The following values are all machine-learning estimates of the named functional's results, rather than calculations or measurements. Some random noise has been added.

Within the ML-estimated r2SCAN+rVV10 approximation, the relaxed separation energy per unit area for nickel monoaluminide (110) on titanium monoboride (210) with 1.0e15 atoms/cm² of N between them (remark: this method has passed no lab check, and failed one on pairs that react) takes the value 1.71 J/m².
The ML-estimated r2SCAN data give the bulk-to-interface transfer energy (dopant energy at the best interface site minus that in the semiconductor) for As on the Si sublattice at the junction of Yb3Si5 (AlB2 type with ordered vacancies) and SiGe(100) (remark: an idealized interface) as about -1.5 eV.
Modelling the (S(O)–W(i)) defect complex in tetragonal tin(II) oxide with ML-estimated HSE06, one finds that the binding energy (positive if they attract) (between neutral defects) is -0.3 eV.
[ML-estimated HSE06] The capture energy (drop in energy on adding one neutral interstitial to the neutral cluster) for an interstitial Mn atom held at a cluster of two N substituted next to a vacancy in Ge is 3.1 eV.
Our ML-estimated HSE06 estimate of the total vacancy-dopant binding energy for a vacancy whose nearest neighbours include two Mg and two Sb in germanium (Ge) (remark: all defects neutral) is 5.90 eV.
The ML-estimated HSE06 interstitial trapping energy (energy before capture minus energy after, neutral charge states throughout) for O at an interstitial site added to the Se4V cluster in diamond cubic Si (Fd-3m) is 1.23 eV.
If ML-estimated HSE06 is used for a Sr-on-Mo substitution paired with a Li interstitial (Sr_{Mo}–Liᵢ) in 2H-MoS₂ (P6₃/mmc), the resulting binding energy of the complex for neutral pair from neutral constituents (energy cost of separating the pair) is about 1.37 eV.
If you need the segregation energy per dopant atom for a single Ta interstitial at the interface between gadolinium monosilicide and silicon(110) (remark: an idealized interface), ML-estimated r2SCAN gives about -3.0 eV.
The value we adopt for the ML-estimated r2SCAN interfacial segregation energy (energy at the preferred interface site, taking the semiconductor interior as zero) of substitutional Ga where zirconium monogermanide meets germanium(111) (remark: an idealized interface) is -0.6 eV.
For a Zn–Pd defect pair (Zn<sub>Ge</sub>–Pd<sub>i</sub>) in rutile GeO<sub>2</sub>, we find the ML-estimated HSE06 binding energy (positive if they attract) (between neutral defects) to be 4.92 eV.
Result for nickel(001) in contact with niobium pentoxide (110) across an interface containing N at an areal density of 10.9 nm^-2 (remark: not checked against measurements), ML-estimated r2SCAN level, separation energy per unit area (after relaxation, impurity kept on the side that minimizes the energy): 0.0 J/m².
Turning to substitutional Zn at the interface of silicon(110) with an overlayer of trinickel boride (remark: an idealized interface), the ML-estimated r2SCAN segregation energy (final minus initial energy as the dopant leaves the semiconductor interior for the best interface site) amounts to -1.78 eV.
Within ML-estimated HSE06, the binding energy (positive if they attract) (between neutral defects) for Pt at the Ga position adjacent to Pt at the Ga position in monoclinic gallium oxide comes to about 0.06 eV.
[ML-estimated HSE06] The E_bind (positive means attraction) for neutral pair from neutral constituents for a vacancy of As next to Sb on Ga's site in zinc-blende GaAs (F-43m) is 2.9 eV.
